# Estimates from a network trained on simulations for real and hypothetical materials (not simulated directly)

Within ML-r2SCAN, LaAg5 [P6/mmm] is found to have a Drude plasma frequency of 4.88 eV.
Sr2Ga [P4/nmm] was studied in ML-r2SCAN, where its Drude plasma frequency equals 2.86 eV.